ML-HSE06 predicts that Sc5Co3O12 in P6_3/mmc, hexagonal has a predicted Eg of 3.4 eV.

ML-HSE06 predicts that Be2SnGeP4 in I-4, tetragonal has a predicted Eg of 1.5 eV.

ML-HSE06 predicts that Sc3TaV2C6 in C2/m has a predicted Eg of 0.0 eV.

ML-HSE06 predicts that LiIO4 in P213 has a predicted Eg of 4.6 eV.

ML-HSE06 predicts that C6H14N8O4S2 in P-1 has a predicted Eg of 4.1 eV.

ML-HSE06 gives Lu7Y24GaO48 in R-3, rhombohedral a predicted Eg of 5.5 eV.

ML-HSE06 gives Bi4MgS7 in P-3m1, trigonal a predicted Eg of 1.5 eV.

ML-HSE06 gives FrRbHoAl3PdCl16 in Pmmm, orthorhombic (remark: 4f levels left out) a predicted Eg of 3.1 eV.

ML-HSE06 predicts that Li5Nb7N12 in C2/m, monoclinic has a predicted Eg of 0.0 eV.

ML-GW (G₀W₀@r²SCAN) predicts that AgCdGaS3 in Cc has a predicted Eg of 2.2 eV.

ML-DD-r²SCANH gives okayamalite (Ca2SiB2O7) a predicted Eg of 9.8 eV.

ML-HSE06 gives RbSrVF6 in Imma a predicted Eg of 3.7 eV.

ML-HSE06 predicts that Sn2MnF8 in C2/m, monoclinic has a predicted Eg of 3.6 eV.

ML-HSE06+D3 predicts that Ba2La10Ru2Se6O17 in P4/nmm, tetragonal has a predicted Eg of 0.9 eV.

ML-HSE06 predicts that Zn7Cd7GeTe16 in P-1 has a predicted Eg of 1.1 eV.

ML-HSE06 gives NdGaTe2 in P2_1/m, monoclinic (remark: 4f levels left out) a predicted Eg of 1.3 eV.

ML-HSE06 gives Nb2O5 in C2 a predicted Eg of 3.3 eV.

an ML model of an optimally tuned hybrid with spin-orbit coupling predicts that CaAg(SO4)2 in P-1, triclinic has a predicted Eg of 3.2 eV.

ML-HSE06 gives Fr2In4Se7 in P31c, trigonal a predicted Eg of 1.9 eV.

ML-HSE06 gives TlScGeS4 in P21 a predicted Eg of 2.7 eV.

ML-HSE06 predicts that Sr2GeO3 in Pbca, orthorhombic has a predicted Eg of 3.8 eV.

ML-HSE06 gives BaSnGe2S6 in C2/c, monoclinic a predicted Eg of 2.2 eV.

ML-HSEsol gives SiGe2O6 in P4_2/mnm, tetragonal a predicted Eg of 4.9 eV.

ML-HSE06 gives NdAlGe2O7 in P2_1/c, monoclinic (remark: 4f levels left out) a predicted Eg of 5.4 eV.

ML-HSE06 gives CoCr3Te6 in P-31m, trigonal a predicted Eg of 0.0 eV.

ML-HSE06 predicts that PmRh3O6 in P2/m (remark: 4f levels left out) has a predicted Eg of 2.5 eV.

ML-HSE06 gives Rb4ZrRe2Br8Cl4F4 in C2/m a predicted Eg of 2.9 eV.

ML-HSE06 gives BaHf3Ti6Mo6S17 in Amm2, orthorhombic a predicted Eg of 0.5 eV.

ML-HSE06 predicts that Cs2HgCl4 in P2_12_12, orthorhombic has a predicted Eg of 4.1 eV.

ML-HSE06 gives C13H11NSSe in P-1 a predicted Eg of 3.1 eV.

ML-HSE06 predicts that RbTlZn2F6 in Fm-3m, cubic has a predicted Eg of 5.5 eV.

ML-HSE06 gives SiSeCl in P3m1 a predicted Eg of 3.0 eV.